Surrogate-model predictions for real and hypothetical materials.

With ML-r²SCAN+rVV10, we obtain for monoclinic Tl$_{2}$Pb$_{3}$Cl$_{9}$ in C2/m a bulk modulus B$_{0}$ of 23.0 GPa.